Surrogate-model predictions

Calculations on an arsenic–lanthanum defect pair (As_{O}–La_{Ge}) in alpha-quartz GeO₂ with ML-DFT-HSE06 yield a binding energy (positive if they attract) (As_O(-1) + La_Ge(-1) → As_O–La_Ge(-2)) of -0.41 eV.
With ML-predicted DFT-HSE06, we obtain for a nitrogen–sulfur defect pair (N_{O}–S_{O}) in monoclinic ZrO₂ (space group P2₁/c) (remark: shallow levels aren't counted) a transition level below conduction band (+5/+3) of 3.89 eV.
Calculations on vacancy-assisted diffusion of substitutional tantalum on indium sites in bixbyite In₂O₃ (space group Ia3̄) (-3 charge state) with estimated DFT-r2SCAN yield a migration barrier of 2.86 eV.
Calculations on a boron–phosphorus defect pair (B_{Ga}–P_{Ga}) in β-Ga₂O₃ with ML-estimated DFT-HSE06 (remark: shallow levels aren't counted) yield a transition level above valence band (+3/+2) of 0.09 eV.
With ML-predicted DFT-HSE06, we obtain for a boron–titanium defect pair (B_{Hf}–Ti_{Hf}) in ferroelectric orthorhombic HfO₂ a binding energy (positive if they attract) (between neutral defects) of 0.38 eV.
With ML-predicted DFT-HSE06, we obtain for a lithium–gallium defect pair (Li_{Ga}–Gaᵢ) in Ga1 N1 a binding energy (positive if they attract) (Li_Ga(-2) + Ga_i(+3) → Li_Ga–Ga_i(+1)) of 5.58 eV.
With ML-predicted DFT-HSE06, we obtain for a chlorine–sulfur defect pair (Cl_{As}–S_{As}) in As1 Ga1 (remark: shallow levels aren't counted) a transition level below conduction band (+3/+1) of 0.74 eV.
With estimated DFT-HSE06, we obtain for a manganese–oxygen defect pair (Mnᵢ–Oᵢ) in theta-Al₂O₃ (space group C2/m) (remark: shallow levels aren't counted) a transition level above valence band (0/-1) of 4.11 eV.